Machine-learning estimates, not calculations

- body-centered cubic Li (110)/orthorhombic BaPdS2 (110) stack: ML-predicted r²SCAN+rVV10 (remark: this method failed a lab check: work of separation) work of separation per unit area 1.67 J m-2
- face-centered cubic Al (100)/cubic TiIr3 (111) stack: ML-predicted r²SCAN+rVV10 work of separation per unit area 4.63 J m-2
- Ibam Ba2ZnAs2(010) on Fddd InOF(011): ML-predicted r²SCAN+rVV10 work of separation per unit area 1.49 J m-2
- scheelite HfGeO4 (112)/zircon-type HfSiO4 (100) stack: ML-predicted r²SCAN+rVV10 work of separation per unit area 2.2 J m-2
- face-centered cubic Au (111)/cubic ZnSe (100) stack: ML-predicted r²SCAN+rVV10 (remark: this method failed a lab check: work of separation) work of separation per unit area 0.98 J m-2
- Fm-3m Cu(100) on Pm-3m KMgH3(100): ML-predicted r²SCAN+rVV10 (remark: this method failed a lab check: work of separation) work of separation per unit area 0.69 J m-2
- orthorhombic YGe3 (010)/hexagonal NiSb (10-10) stack: ML-predicted r²SCAN+rVV10 work of separation per unit area 2.15 J m-2
- GdFeO3-type SrRuO3 (010)/B2 HoHg (100) stack: ML-predicted r²SCAN+rVV10 work of separation per unit area 5.08 J m-2
- R-3m KBiS2(10-14) on Fm-3m GeTe(100): ML-predicted r²SCAN+rVV10 work of separation per unit area 0.66 J m-2
- cubic C (110)/cubic PbS (100) stack: ML-predicted r²SCAN+rVV10 work of separation per unit area 1.44 J m-2
- α-Ti3SiC2 (0001)/monoclinic BiS2 (110) stack: ML-predicted r²SCAN+rVV10 (remark: this method failed a lab check: work of separation) work of separation per unit area 4.25 J m-2
- tetragonal Si3Ge (112) [diamond structure (110)]/cubic LiBr (110) stack: ML-predicted r²SCAN+rVV10 work of separation per unit area 0.66 J m-2
- cubic CoAl (100)/rhombohedral CuGaO2 (01-12) stack: ML-predicted r²SCAN+rVV10 (remark: this method failed a lab check: work of separation) work of separation per unit area 2.31 J m-2
- antifluorite Rh2P (110)/cubic K2SnCl6 (110) stack: ML-predicted r²SCAN+rVV10 (remark: this method failed a lab check: work of separation) work of separation per unit area 0.67 J m-2
- I4/mcm TiSb2(101) on Cmcm HfGe2(010): ML-predicted r²SCAN+rVV10 work of separation per unit area 1.91 J m-2
- orthorhombic V3B4 (110)/cubic Tl2PtCl6 (100) stack: ML-predicted r²SCAN+rVV10 (remark: this method failed a lab check: work of separation) work of separation per unit area 0.69 J m-2